Estimates for ideal, clean interfaces

Fm$\bar{3}$m ScS(100) on Pbam Bi$_2$Al$_4$O$_9$(010) by estimated r2SCAN+rVV10 (remark: this method failed a lab check: work of separation) => work of separation per unit area 0.5 J m⁻²